Output of a DFT surrogate for materials that may not exist (not first-principles results):

## Pt7Pd7Sn6Sc2Ca4 (space group No. 82)
ML-r²SCAN results
predicted bandgap: 0.00 eV